Estimates for ideal, clean interfaces

ML-predicted r²SCAN+rVV10 run on hexagonal Ta2AlC(0001) on a rhombohedral RbYS2(11-20) substrate (remark: this method failed a lab check: work of separation) finished: ideal work of separation = 1.58 J m⁻²